Surrogate-model predictions

zincite (ZnO), Ag<sub>Zn</sub>-C<sub>i</sub> pair by estimated HSE06 hybrid DFT → binding energy E<sub>b</sub> (neutral pair from neutral constituents, positive = bound) 1.88 eV
c-Si, Au<sub>Si</sub>-Cu<sub>i</sub> pair by surrogate HSE06 hybrid DFT → binding energy E<sub>b</sub> (Au<sub>Si</sub><sup>-</sup> + Cu<sub>i</sub><sup>0</sup> ⇌ (Au<sub>Si</sub>-Cu<sub>i</sub>)<sup>-</sup>, positive = bound) 1.16 eV
α-Al<sub>2</sub>O<sub>3</sub> (R-3c), v<sub>Al</sub>-Ni<sub>i</sub> pair by ML-estimated HSE06 hybrid DFT (remark: shallow levels aren't counted) → triple donor level (2+/3+) above E<sub>v</sub> 0.03 eV
zinc-blende SiGe (F-43m), As on Si's site next to interstitial Co, an ordered alloy by ML-estimated HSE06 hybrid DFT → binding energy E<sub>b</sub> (neutral pair from neutral constituents, positive = bound) 0.26 eV
alpha-quartz SiO<sub>2</sub> (P3<sub>2</sub>21), Sr<sub>Si</sub>-H<sub>i</sub> pair by ML-HSE06 hybrid DFT (remark: shallow levels aren't counted) → transition level (3-/-) below E<sub>c</sub> 0.26 eV
cubic Y2O3 (Ia-3), Li on Y's site next to interstitial K by ML-predicted HSE06 hybrid DFT → binding energy E<sub>b</sub> (Li<sub>Y</sub><sup>2-</sup> + K<sub>i</sub><sup>+</sup> ⇌ (Li<sub>Y</sub>-K<sub>i</sub>)<sup>-</sup>, positive = bound) 1.35 eV
4H-SiC, I<sub>Si</sub>-Se<sub>C</sub> pair by ML-predicted HSE06 hybrid DFT (remark: shallow levels aren't counted) → double donor level (+/2+) above E<sub>v</sub> 1.34 eV
baddeleyite-type HfO<sub>2</sub>, C<sub>Hf</sub>-Li<sub>Hf</sub> pair by estimated HSE06 hybrid DFT → binding energy E<sub>b</sub> (C<sub>Hf</sub><sup>0</sup> + Li<sub>Hf</sub><sup>3-</sup> ⇌ (C<sub>Hf</sub>-Li<sub>Hf</sub>)<sup>3-</sup>, positive = bound) 1.05 eV
β-Ga<sub>2</sub>O<sub>3</sub>, interstitial He diffusion, neutral by ML-predicted r2SCAN meta-GGA → migration barrier 0.45 eV
sinoite (Si<sub>2</sub>N<sub>2</sub>O), N<sub>O</sub>-Cl<sub>i</sub> pair by ML-predicted HSE06 hybrid DFT (remark: shallow levels aren't counted) → donor level (0/+) above E<sub>v</sub> 0.91 eV
periclase (MgO), Ge<sub>Mg</sub>-Re<sub>Mg</sub> pair by estimated HSE06 hybrid DFT → binding energy E<sub>b</sub> (Ge<sub>Mg</sub><sup>0</sup> + Re<sub>Mg</sub><sup>0</sup> ⇌ (Ge<sub>Mg</sub>-Re<sub>Mg</sub>)<sup>0</sup>, positive = bound) 0.74 eV
wurtzite GaN, P<sub>N</sub>-Ti<sub>Ga</sub> pair by ML-estimated HSE06 hybrid DFT (remark: shallow levels aren't counted) → donor level (0/+) below E<sub>c</sub> 0.45 eV
zinc blende GaSb, v<sub>Ga</sub>-mediated Hf<sub>Ga</sub> diffusion, -4 charge state by surrogate HSE06 hybrid DFT → migration barrier 2.15 eV
2H-WSe<sub>2</sub>, Cl<sub>Se</sub>-S<sub>Se</sub> pair by ML-estimated HSE06 hybrid DFT (remark: shallow levels aren't counted) → donor level (0/+) below E<sub>c</sub> 0.18 eV
fcc Ir, v<sub>Ir</sub>-mediated Cr<sub>Ir</sub> diffusion by ML-predicted r2SCAN meta-GGA → migration barrier 2.37 eV
In2O3 (Ia-3), Cd migration by the vacancy mechanism, bixbyite, on In's site, paired with a vacancy of In, charge -4 by surrogate r2SCAN meta-GGA → migration barrier 2.14 eV
monoclinic ZrO<sub>2</sub>, Nb<sub>Zr</sub>-Zn<sub>Zr</sub> pair by estimated HSE06 hybrid DFT → binding energy E<sub>b</sub> (Nb<sub>Zr</sub><sup>+</sup> + Zn<sub>Zr</sub><sup>+</sup> ⇌ (Nb<sub>Zr</sub>-Zn<sub>Zr</sub>)<sup>2+</sup>, positive = bound) 0.07 eV
monoclinic InGaZnO<sub>4</sub> (P2/m), In<sub>O</sub>-Nb<sub>In</sub> pair, an ordered alloy by ML-HSE06 hybrid DFT (remark: shallow levels aren't counted) → transition level (5+/7+) above E<sub>v</sub> 0.6 eV
hexagonal La<sub>2</sub>O<sub>3</sub>, interstitial Au diffusion, +3 charge state by surrogate HSE06 hybrid DFT → migration barrier 1.54 eV
h-BN (P63/mmc), Fe on B's site next to N on B's site by ML-HSE06 hybrid DFT → binding energy E<sub>b</sub> (neutral pair from neutral constituents, positive = bound) 1.22 eV
tetragonal HfSiO<sub>4</sub> (I4<sub>1</sub>/amd), As<sub>Si</sub>-In<sub>Si</sub> pair by ML-HSE06 hybrid DFT → binding energy E<sub>b</sub> (As<sub>Si</sub><sup>+</sup> + In<sub>Si</sub><sup>-</sup> ⇌ (As<sub>Si</sub>-In<sub>Si</sub>)<sup>0</sup>, positive = bound) 0.37 eV
cubic CeO2, defect pair of substitutional iron on the cerium site and substitutional germanium on the cerium site by ML-predicted HSE06 hybrid DFT (remark: shallow levels aren't counted) → triple donor level (2+/3+) above E<sub>v</sub> 0.27 eV
β-Si<sub>3</sub>N<sub>4</sub> (P6<sub>3</sub>/m), Zn<sub>Si</sub>-Zn<sub>Si</sub> pair by estimated HSE06 hybrid DFT → binding energy E<sub>b</sub> (Zn<sub>Si</sub><sup>-</sup> + Zn<sub>Si</sub><sup>-</sup> ⇌ (Zn<sub>Si</sub>-Zn<sub>Si</sub>)<sup>2-</sup>, positive = bound) 0 eV
2H-MoS<sub>2</sub> (P6<sub>3</sub>/mmc), Mg<sub>Mo</sub>-Se<sub>S</sub> pair by estimated HSE06 hybrid DFT → binding energy E<sub>b</sub> (neutral pair from neutral constituents, positive = bound) 0.31 eV